Estimates for ideal, clean interfaces

R-3m B6O(0001) on P63/mmc BN(0001) / ML-r²SCAN+rVV10 / work per unit area to separate the interface into two free surfaces 0.45 J/m²
Ti₂AlN(10-10)/CaBr₂(100) / ML-r²SCAN+rVV10 (remark: this method failed a lab check: work of separation) / work per unit area to separate the interface into two free surfaces 0.45 J/m²